At the ML-HSE06 level, Ba6InCr(BO3)6 (R-3) shows a predicted band gap of 5.2 eV.